{"formula": "AlGaSb (18.75% Al)/HgCdSe (68.75% Hg) heterojunction, strained to ZnTe (001)", "xc": "ML-HSE06 with spin–orbit coupling", "remark": "this method failed a lab check", "barrier height for electrons going from Al₀.₁₈₇₅Ga₀.₈₁₂₅Sb to Hg₀.₆₈₇₅Cd₀.₃₁₂₅Se [eV]": -1.34}
{"formula": "Nd₁₁As₁₂Se₁₁", "sg": "No. 6", "case": "neutral Se monovacancy (VSe), Se-rich regime", "xc": "ML-r2SCAN", "E_f [eV]": 2.98}
{"formula": "AgNb₂O₆", "sg": "No. 14", "case": "Ag_Nb + Nb_Ag antisite pair, charge: 0", "xc": "ML-r²SCAN+U", "antisite pair formation energy (nearby sites) [eV]": 1.37}
{"formula": "CuAl₂(101) (I4/mcm) on a CaTe(100) (Fm3̄m) substrate", "xc": "ML-r²SCAN+rVV10 with HSE06 band edges", "remark": "this method failed a lab check", "electron Schottky barrier [eV]": 0.78}
{"formula": "non-crystalline silicon aluminum potassium oxide (Al/(Si+Al+K) = 0.29, K/(Si+Al+K) = 0.2)", "xc": "ML-r²SCAN+rVV10", "remark": "a learned potential made the glass", "E [GPa]": 55}
{"formula": "Cu₃Au(111) (Pm3̄m) on a ZrS₃(001) (P2₁/m) substrate", "xc": "ML-r²SCAN+rVV10 with HSE06 band edges", "remark": "this method failed a lab check", "electron Schottky barrier [eV]": 0.23}
{"formula": "VN(100)/single-layer SnSe junction", "xc": "ML-r²SCAN+rVV10 with HSE06 band edges", "remark": "this method failed a lab check", "electron Schottky barrier [eV]": 0.40}
{"formula": "non-crystalline P-Sb-Se (33 at.% Sb and 17 at.% Se, balance P)", "xc": "ML-r²SCAN+rVV10", "remark": "a learned potential made the glass", "formation energy per atom (E_form) [eV/atom]": 0.08}
{"formula": "Ti", "sg": "Pm-3n", "case": "dilute Si solute", "xc": "ML-r2SCAN", "E_sol relative to the pure solute element [eV]": -1.58}
{"formula": "K₄CdOF₄", "sg": "No. 4", "xc": "ML-GW (G0W0@HSE06)", "predicted bandgap [eV]": 4.45}
{"formula": "RbLaSi₂Te₂O₁₂", "sg": "No. 149", "xc": "ML-r2SCAN", "remark": "without LO-TO splitting", "highest Γ-point phonon frequency [cm⁻¹]": 879}
{"formula": "LiZr₂TeO₆", "sg": "No. 14", "xc": "ML-r²SCAN+U", "predicted bandgap [eV]": 1.17}
{"formula": "CdPbSe₂", "sg": "No. 225", "xc": "ML-r2SCAN", "static ε_r": 97}
{"formula": "Bi₂ZrS₅", "sg": "No. 155", "xc": "ML-r²SCAN+rVV10", "formation energy per atom [eV/atom]": -0.88}
{"formula": "Bi2S3", "sg": "P21/c", "case": "neutral Bi vacancy, Bi-rich", "xc": "ML-r²SCAN+rVV10", "E_f [eV]": 2.66}
{"formula": "SrAlTi₆N₈", "sg": "No. 225", "xc": "ML-r2SCAN", "formation energy per atom [eV/atom]": -1.62}
{"formula": "La₂KAlS₅", "sg": "No. 36", "xc": "ML-r2SCAN", "static ε_r": 14.5}
{"formula": "ordered Zn₂SiAg₂Te₃.₅S₁.₅", "sg": "No. 64", "case": "substitutional As on the Te site (AsTe)", "xc": "ML-HSE06", "remark": "further charges may be stable", "(0/1-) acceptor level above the valence band [eV]": 0.28}
{"formula": "Mn₃Fe₄Co₉", "sg": "No. 221", "case": "(110)-oriented surface", "xc": "ML-r2SCAN", "H adsorption energy (r2SCAN) [eV]": -0.76}
{"formula": "Ga(SO₄)F", "sg": "No. 15", "xc": "ML-r2SCAN", "predicted bandgap [eV]": 5.25}
{"formula": "non-crystalline ZrMgSrON (29 at.% Zr, 4.4 at.% Mg, 2.9 at.% Sr, 60.5 at.% O and 3.2 at.% N)", "xc": "ML-r²SCAN+rVV10", "remark": "a learned potential made the glass", "E [GPa]": 129}
{"formula": "non-crystalline Te-Ga-Ge (15 at.% Ga and 14 at.% Ge, balance Te)", "xc": "ML-HSE06", "remark": "a learned potential made the glass", "predicted band gap (tail states excluded) [eV]": 1.29}
{"formula": "HoN(100) (Fm3̄m) on top of AlGaAs₂(112) (P4̄m2) [zincblende (110)]", "xc": "ML-r²SCAN+rVV10 with HSE06 band edges", "remark": "4f levels left out", "barrier height for holes going from HoN to AlGaAs₂ [eV]": -0.30}
{"formula": "TlNbO4", "sg": "P21212", "xc": "ML-r2SCAN", "remark": "without LO-TO splitting", "highest Γ-point phonon frequency [cm⁻¹]": 804}